Estimates, from a fitted model

For each compound: ML-estimated band gap energy [electron volts]; ML-estimated total thermal conductivity [W/(cm K)]; ML-estimated shear modulus μ [GPa]; ML-estimated polycrystalline bulk modulus [GPa]
Tm(AuTe)3: 0.20, 0.0054, 16, 53
Hf0.2Ti0.8Se2: 0.09, 0.026, 24, 40.0
KMgH2C3O7: 4.68, 0.020, 20, 36.4
InAgTe1.99S0.01: 0.98, 0.015, 14, 34.8
KEuSi0.9Ge0.1S4: 1.74, 0.014, 14, 29.6
GaN0.68As0.32: 1.52, 0.17, 80, 138
CeSe0.5S1.5: 1.67, 0.015, 36, 74
Na2TeCl6: 2.74, 0.0069, 7.2, 16.3
Eu3Li2Ge2O8: 2.65, 0.033, 44, 83
As0.12P0.88: 0.24, 0.11, 23, 28.2
InCrSeO6: 2.80, 0.049, 71, 150
B1.6Sb0.4Te4O11: 3.45, 0.017, 24, 39.3
CsBiTe2: 0.54, 0.0057, 14, 26.2
Ba2As1.88Bi0.12Se5: 1.40, 0.0054, 16, 28.8
CuIn0.7Ga0.3S2: 1.68, 0.033, 29, 74
LaB0.04Co0.96O3: 0.53, 0.043, 69, 149
GdCd4B3S10: 2.72, 0.011, 19, 47.4
LaCa0.92Zn0.08NiO4: 1.75, 0.025, 63, 140
Cs4BaAs6Se10.8O7.2: 2.12, 0.0076, 9, 15.8
CaSmInO4: 4.62, 0.030, 63, 138
AgLaSe2: 1.74, 0.009, 24, 56
MnH4I0.3Cl1.7O2: 5.08, 0.012, 11, 23.2
Rb2BaNb2Se10.04Te0.96: 1.45, 0.0050, 12, 20.6
Ba3Ca6CrP8: 0.81, 0.012, 28, 48.2
AgGa0.65In0.35Se2: 1.58, 0.0062, 16, 48.8
NaPCl2O2: 6.65, 0.013, 10, 16.9
Rb0.06Li0.14CdP2: 1.64, 0.019, 25, 52
Ba8Sm2SCl14O6: 4.68, 0.0075, 16, 36.7
K9Yb2Sb3TeO11: 2.63, 0.016, 19, 37.3
(NH4)2TeCl4: 2.98, 0.009, 6.4, 12.6
Sr2Ni(BO3)2: 4.15, 0.031, 50, 105
KLa2SbO6: 4.31, 0.022, 47, 95